Learned estimates of DFT results:

[ML-r2SCAN+rVV10] amorphous SiO2-TiO2-ZrO2 (40 mol% TiO2 and 12 mol% ZrO2, balance SiO2) (remark: a learned potential made the glass): Young's modulus = 78 GPa